Estimated by a model fitted to DFT

Q: What does ML-predicted r²SCAN+rVV10 give for hexagonal C(0001) on AlF3(10-11) (remark: this method failed a lab check: work of separation)?
A: The ideal work of separation is 0.2 J/m2.

Q: What does ML-predicted r²SCAN+rVV10 give for AlB2-type YSi2(11-20) on Nb(111)?
A: The ideal work of separation is 3.1 J/m2.

Task: estimate the ML-predicted r²SCAN+rVV10 result for I4/mmm TiGa3(001) on P21/m PbTi3O7(100) (remark: this method failed a lab check: work of separation).
Answer: ideal work of separation 1.51 J/m2

Task: estimate the ML-predicted r²SCAN+rVV10 result for Ag(111) on PtAl(110).
Answer: ideal work of separation 2.25 J/m2

Q: What does ML-predicted r²SCAN+rVV10 give for AgInO2(01-12) on La2SiO5(010)?
A: The ideal work of separation is 1.27 J/m2.

Q: What does ML-predicted r²SCAN+rVV10 give for Re(0001) on SbI3(01-12) (remark: this method failed a lab check: work of separation)?
A: The ideal work of separation is 1.81 J/m2.

Task: estimate the ML-predicted r²SCAN+rVV10 result for BaNb7O9(001) on ScAs(100).
Answer: ideal work of separation 1.03 J/m2

Q: What does ML-predicted r²SCAN+rVV10 give for CuAu(101) on ScNiSb(110) (remark: this method failed a lab check: work of separation)?
A: The ideal work of separation is 2.49 J/m2.

Task: estimate the ML-predicted r²SCAN+rVV10 result for Pd3B(001) on SiC(110) [F-43m] (remark: this method failed a lab check: work of separation).
Answer: ideal work of separation 3.4 J/m2

Q: What does ML-predicted r²SCAN+rVV10 give for Cmcm YGe3(001) on P6/mmm YGa2(11-20)?
A: The ideal work of separation is 2.04 J/m2.

Task: estimate the ML-predicted r²SCAN+rVV10 result for Ru(10-11) on Ta2GaC(0001).
Answer: ideal work of separation 6.05 J/m2

Task: estimate the ML-predicted r²SCAN+rVV10 result for MoC(11-20) on NiGe(001).
Answer: ideal work of separation 3.1 J/m2